Output of a DFT surrogate for real and hypothetical materials (not first-principles results).

potassium palladium oxide (K2PdO3) in Pnma, for T = 300 K by ML-DFT (r2SCAN) -> 90% quantile of the κL-weighted phonon frequency distribution 272 1/cm
Co2Sn3Te3 in R-3, at 300 K by ML-DFT (r2SCAN) -> median mean free path of heat-carrying phonons 96 nm
CeSi3N5 in P212121, for T = 300 K by ML-DFT (r2SCAN) -> median mean free path of heat-carrying phonons 109 nm
In0.625Al0.1875Ga0.1875As/In0.875Ga0.125As0.625P0.375 heterojunction, pseudomorphic on GaAs(001) by ML-HSE06 + spin-orbit coupling -> estimated bandgap of the first layer 0.9 eV
NbPt2 in contact with Si(110), with interfacial Ag by ML-r2SCAN with HSE06 band edges (remark: this method failed a lab check) -> p-SBH 0.5 eV
Co6H10N4O4 in P-1 by ML-r2SCAN + spin-orbit coupling -> band gap Eg including spin-orbit coupling (r2SCAN) 0.9 eV
ordered In0.5Ga0.5AgSeS in C2 by ML-r2SCAN+rVV10 -> electron effective mass along [001] 0.13 m0
ordered Mg2NbSn0.75Ge0.25 in Pmmn by ML-DFT (r2SCAN) -> electronic density of states at the Fermi level N(EF) 0.37 per eV per atom
francium sodium nickel hydride (Fr4NaNiH7) in P-1 by ML-r2SCAN shifted to the HSE06 gap -> ideal solar cell efficiency η (thickness L = 0.5 μm, direct absorption) 6 %
intermetallic RhGa4Al in I4/mcm by ML-DFT (r2SCAN) -> interband ε2 at 5 eV 9
Ca4ThMg2As2Cl8 in P-1 by ML-r2SCAN+rVV10 -> electron effective mass along [001] 1.0 m0
sodium magnesium tin selenide (Na2MgSnSe4) in I-42m by ML-DFT (r2SCAN) -> phonon contribution to the Helmholtz free energy (T = 600 K) -195 meV/atom
intermetallic In5Mg2Al2 in P-1 by ML-DFT (r2SCAN) -> largest intraband plasma frequency 7.5 eV
Ga6Fe5Ge3Pt2O25 in R3 by ML-r2SCAN+U -> spin wave (SW) bandwidth WSW 17 meV
lanthanum selenide (LaSe2) in C2/m, V_Se center, in the growth regime where the defect forms most readily by ML-r2SCAN with HSE06 band edges (remark: further charges may be stable) -> E_form at the VBM (q = 0) 0.6 eV
intermetallic Mg7FeBi2 in Cmmm by ML-r2SCAN+rVV10 -> N(EF) 0.23 per eV per atom